Estimated by a model fitted to DFT

According to estimated HSE06, substitutional Se neighboring a H interstitial in diamond cubic elemental silicon [Fd-3m, cubic] has an E_bind (Se_Si⁺ + H_i⁻ -> (Se_Si–H_i)⁰, positive if bound) of 1.42 eV.
At the estimated HSE06 level, a Cu-on-In substitution neighboring a Ga-on-In substitution in bixbyite diindium trioxide [Ia-3, cubic] (remark: shallow levels aren't counted) shows a (+/0) defect level above the top of the valence band of 0.6 eV.